# Approximate values from a learned model for real and hypothetical materials

When amorphous zirconium silicon oxynitride (Zr0.59Si0.41O1.217N0.522) is calculated with ML-r2SCAN with HSE06's shift (remark: a learned potential made the glass; this method failed a lab check), the predicted optical band gap Eg from the Tauc plot is 3.77 eV. We ran ML-r2SCAN with HSE06's shift on amorphous silicon lanthanum barium oxynitride (Si0.42La0.33Ba0.25O0.947N0.425) (remark: a learned potential made the glass; this method failed a lab check) and found that its predicted optical band gap Eg from the Tauc plot is 3.81 eV. We ran ML-r2SCAN with HSE06's shift on amorphous silicon boron oxynitride (Si0.87B0.13O1.029N0.604) (remark: a learned potential made the glass; this method failed a lab check) and found that its predicted optical band gap Eg from the Tauc plot is 5.31 eV. We ran ML-r2SCAN with HSE06's shift on a-Ti0.75Ga0.25Ox (remark: a learned potential made the glass; this method failed a lab check) and found that its predicted optical band gap Eg from the Tauc plot is 4.09 eV. When a-Hf0.31Al0.27La0.27Ti0.15Ox is calculated with ML-r2SCAN with HSE06's shift (remark: a learned potential made the glass; this method failed a lab check), the predicted optical band gap Eg from the Tauc plot is 4.57 eV. When a-Hf0.57Si0.4Al0.03Ox is calculated with ML-r2SCAN with HSE06's shift (remark: a learned potential made the glass; this method failed a lab check), the predicted optical band gap Eg from the Tauc plot is 5.86 eV. We ran ML-r2SCAN with HSE06's shift on amorphous Si64Zr18La18 oxynitride with 20% N (remark: a learned potential made the glass; this method failed a lab check) and found that its predicted optical band gap Eg from the Tauc plot is 4.53 eV. When a-Hf0.42Mg0.42B0.16Ox is calculated with ML-r2SCAN with HSE06's shift (remark: a learned potential made the glass; this method failed a lab check), the predicted optical band gap Eg from the Tauc plot is 5.73 eV.